We used a machine-learned model to estimate what the named method would give for every value below; these are not calculations or measurements. Some random noise has been added.

Estimated hybrid DFT (HSE06) puts the pairing energy for neutral defects (positive means attraction) for interstitial Cl next to interstitial Mn in diamond-cubic Ge (Fd-3m) at 0.3 eV.
Within estimated DFT (r2SCAN), the work of separation (relaxed, with the impurity staying on whichever surface gives the lower energy) for a film of Ni (001) on SrO (001) with S at a dose of 5.7e14 cm^-2 at the interface (remark: not checked against measurements) comes to 0.3 J/m^2.
The entry for the B_Si substitutional defect at the interface that SiGe (001) forms with NiGe (MnP type) (remark: an idealized interface) records the estimated DFT (r2SCAN) interface segregation energy (referenced to the dopant inside the semiconductor, negative if the best interface site attracts it) as about 0.28 eV.
Estimated hybrid DFT (HSE06) puts the pairing energy (neutral defects, > 0 is attractive) for a gold–hafnium defect pair (Au_i–Hf_i) in cubic yttrium sesquioxide (Ia-3, #206) at 2.90 eV.
As for the CuPd (110)/YVO₄ (100) boundary decorated with 3.4e14 atoms/cm² of S (remark: this method failed a lab check: a work of adhesion's change between two substrates), the work of adhesion (energy per area to part the interface into relaxed surfaces, leaving the impurity where the energy is lower) with estimated r2SCAN+rVV10 comes out at about 0.4 J/m^2.
